Predictions of a model fitted to DFT (not calculations)

Calculations on the As–Y antisite pair in AsO6Y3 (space group No. 148) (charge: 0) with ML-DFT (r2SCAN) yield a formation energy of a close antisite pair of 2.25 eV.

Calculations on TaPt3 on a Si (111) substrate with ML-r2SCAN with HSE06 band edges (remark: this method failed a lab check) yield an E_c − E_F at the interface of 0.68 eV.

Calculations on the PdTe2/monolayer ZrS3 contact with ML-r2SCAN+rVV10 with HSE06 band edges (remark: this method failed a lab check) yield an E_c − E_F at the interface of 0.25 eV.

Calculations on amorphous 70.9GeO2-11.6B2O3-12.8ZnO-4.7P2O5 (mol%) with ML-DFT (r2SCAN) (remark: a learned potential made the glass) yield a zero-frequency dielectric constant of 5.94.

Calculations on Br7Rb3Sr2 (space group No. 139) with ML-DFT (r2SCAN) yield a shear modulus μ of 6.8 GPa.

With ML-r2SCAN+rVV10, we obtain for CaP6Si3 (space group No. 12) an electron band mass of 0.44 m₀.

Calculations on amorphous Si78La17N5 oxide with ML-DFT (r2SCAN) (remark: a learned potential made the glass) yield an estimated E_g including tail states of 4.23 eV.

Calculations on Mn4O5Tl (space group No. 12) with ML-r2SCAN+rVV10, without spin-orbit coupling, averaged at 300 K, over all directions yield an avg. m_h* of 1.81 m₀.

With ML-r2SCAN, from the Fermi surface, we obtain for Ta4SbC3 (space group P-3) an average plasma frequency of 3.88 eV.

With ML-HSE06 with spin–orbit coupling, we obtain for the Ge0.78125Si0.21875–GaSb0.1875As0.8125 heterointerface (substrate: GaAs(110)) (remark: this method failed a lab check) a valence-band offset (first layer minus the second layer) of 0.13 eV.

With ML-r2SCAN with HSE06 band edges, we obtain for MoPt2Si3 on GaN(10-10) (remark: this method failed a lab check) an E_c − E_F at the interface of 0.76 eV.

Calculations on the (11-20) surface of CrV4S8 (space group P63/mmc) with ML-BEEF-vdW, on RPBE's structures yield a BEEF-vdW hydrogen adsorption energy E_ads of -0.21 eV.